formula	space group	functional	result
CoSb4	No. 166	ML-r2SCAN	largest atomic moment 0.58 μB
C10H22O2	No. 14	ML-r²SCAN + spin-orbit coupling	r2SCAN gap with the coupling 6.44 eV